ML-r2SCAN meta-GGA predicts that monoclinic AlTiNa₂PS₇(001) (C2/m) has an IP of 5.66 eV.